Estimated by a model fitted to DFT

quartz (SiO2) in P3221, no. 154, Nb-Ag pair (Nb_Si–Ag_Si) by ML-predicted HSE (remark: shallow levels aren't counted) => (0/1-) charge transition level above the VBM 2.67 eV
rutile TiO2, Co-In pair (Co_i–In_Ti) by ML-HSE (remark: shallow levels aren't counted) => (3+/2+) charge transition level above the VBM 0.25 eV
α-Al2O3 in R-3c, As on O's site next to W on Al's site by ML-HSE (remark: shallow levels aren't counted) => (0/1-) charge transition level above the VBM 5.84 eV
monoclinic Ga2O3, Ga-Cu pair (Ga_i–Cu_i) by ML-HSE (remark: shallow levels aren't counted) => (4+/2+) charge transition level above the VBM 2.71 eV